Formula, Symmetry, Case, Theory, Remark, Result
HfO7Si2Sn, C2, point defect Nb_Hf, ML-DD-RSH-CAM, further charges may be stable, (1+/0) charge transition level above the VBM 2.12 eV
Co2GeHoTa3V2, P4/mmm, -, ML-DFT-r2SCAN, -, plasma energy 2.56 eV
crystalline Ru3Hf on amorphous ZrO2 with 2 O/nm² between them, -, -, ML-DFT-r2SCAN, a learned potential made the glass; this method failed a lab check, EWF 4.14 eV
Tl2Ni(H2P2O7)2·2H2O, P-1, 300 K, ML-r²SCAN+U+rVV10, -, k_L (no isotope scattering) 0.86 W m-1 K-1
ordered In0.25Ga0.75P, P-43m, -, ML-DFT-r2SCAN, -, electron band mass 0.191 m0
Ir2O6Si(100), P21, -, ML-DFT-r2SCAN, -, work function φ 6.49 eV
Gd4La2O9, C2/m, "point defect V_O (q = 0), O-rich regime", ML-DFT-r2SCAN, -, ΔE_f 6.51 eV
O6RbSbW, C2221, -, ML-DFT-r2SCAN, without LO-TO splitting, highest Γ-point phonon frequency 926 cm⁻¹
Hf0.6Ti0.4O1.71N0.19 on top of 4H-SiC, -, -, ML-r²SCAN with hybrid band edges, a learned potential made the glass; this method failed a lab check, electron injection barrier -0.13 eV
YBiO3, P-1, -, ML-DFT-HSE06, -, high-frequency dielectric constant ε_∞ 4.37
Pt3In/BeTe(001) Schottky contact, -, -, ML-r²SCAN with HSE06 band edges, this method failed a lab check, n-type Schottky barrier 1.92 eV
C3H3CuN2, P21/c, -, ML-DFT-r2SCAN, -, average linear thermal expansivity at T = 300 K 19.1 ppm/°C
a-Ga13Ge6S81, -, -, ML-r²SCAN+D3, a learned potential made the glass, estimated E_g (without band tails) 1.82 eV
Al0.9375Ga0.0625P0.75Sb0.25/AlP heterostructure (substrate: AlAs0.9375P0.0625(001)), -, -, ML-HSE06 + spin-orbit coupling, this method failed a lab check, valence band lineup (Al0.9375Ga0.0625P0.75Sb0.25 measured from AlP) 0.61 eV
C10H18Al2N2O12(110), C2, -, ML-r²SCAN+rVV10, -, ionization potential 6.55 eV
ordered Zr2In0.5Al0.5, Pmm2, -, ML-DFT-r2SCAN, -, estimated band-gap energy 0.00 eV